Machine-learning estimates, not calculations

PaAs(100) deposited on NdSe₂(100) | surrogate r2SCAN+rVV10 (remark: this method failed a lab check: work of separation) | work of separation: 1.79 J/m²
Pt(111) on NbSi2(11−21) (C40 structure) | surrogate r2SCAN+rVV10 (remark: this method has passed no lab check, and failed one on pairs that react) | work of separation: 4.74 J/m²
Co₂AlSi₂(011̄1) deposited on hexagonal La(0001) | surrogate r2SCAN+rVV10 | work of separation: 2.72 J/m²
Fe(100) deposited on ZnAl₂Se₄(001) | surrogate r2SCAN+rVV10 (remark: this method failed a lab check: work of separation) | work of separation: 1.35 J/m²
P42/mnm IrO2(101) on Cmcm YGe(010) | surrogate r2SCAN+rVV10 | work of separation: 3.31 J/m²
Ni(111) on top of LaGaO₃(010) | surrogate r2SCAN+rVV10 (remark: this method failed a lab check: a work of adhesion's change between two substrates) | work of separation: 2.22 J/m²
NiGe(011) deposited on SrCl₂(111) | surrogate r2SCAN+rVV10 (remark: this method failed a lab check: work of separation) | work of separation: 0.26 J/m²
NbPd₃(112) deposited on CoSn₂(100) | surrogate r2SCAN+rVV10 | work of separation: 2.4 J/m²
NbB(001) deposited on Au(111) | surrogate r2SCAN+rVV10 | work of separation: 2.99 J/m²
RuTe₂(110) deposited on Sr₃BiN(110) | surrogate r2SCAN+rVV10 | work of separation: 1.04 J/m²
SiO₂(001) [P4₁2₁2] deposited on CaH₂(100) | surrogate r2SCAN+rVV10 | work of separation: 2.22 J/m²
ThCl₄(101) deposited on TiPtGe(110) | surrogate r2SCAN+rVV10 | work of separation: 0.91 J/m²
Mo(110) deposited on MnF₂(110) | surrogate r2SCAN+rVV10 (remark: this method failed a lab check: work of separation) | work of separation: 1.55 J/m²
Pm-3m TiRe(100) on Fm-3m CaTe(100) | surrogate r2SCAN+rVV10 (remark: this method failed a lab check: work of separation) | work of separation: 1.9 J/m²
Mo₅Si₃(100) deposited on LiTa₃O₈(010) | surrogate r2SCAN+rVV10 (remark: this method failed a lab check: work of separation) | work of separation: 1.71 J/m²
PtCoO₂(0001) deposited on ZnSe(100) | surrogate r2SCAN+rVV10 (remark: this method failed a lab check: work of separation) | work of separation: 2.91 J/m²